CoTeO4 [P2/m, No. 10], neutral cobalt-site vacancy, Co-rich limit
functional: ML-r2SCAN+U
defect formation energy: 4.62 eV

Be2ZnTe3 [Cc, No. 9]
functional: ML-r2SCAN+rVV10
mean lattice thermal conductivity with one isotope of each element at 300 K by the Boltzmann equation in r2SCAN: 21.7 W/(m K)

Cs14Ra2In21Ga3 [C2/c]
functional: ML-r2SCAN+rVV10
bulk modulus: 15.7 GPa

TiIr3(110)/orthorhombic perovskite BaTiO3(100)
functional: ML-r2SCAN+rVV10 with HSE06 band edges
remark: this method failed a lab check
electron barrier: 0.50 eV

Au(001) on top of MgAl2O4(001)
functional: ML-r2SCAN+rVV10
remark: this method failed a lab check
work of separation: 0.72 J/m²

β-AlGaO3/β-Al1.5In0.5O3 on β-Ga2O3(010)
functional: an ML model of a dielectric-dependent hybrid + SOC
remark: this method failed a lab check
electron barrier from the first layer into the second: -0.29 eV

BaMgZnP2 [Pnma, No. 62], (210) surface plane
functional: ML-r2SCAN+rVV10
surface energy: 0.73 J/m²

Ru7H3NO4Pb [P2_1/c, No. 14], (100) surface plane
functional: ML-r2SCAN+rVV10
surface energy: 0.63 J/m²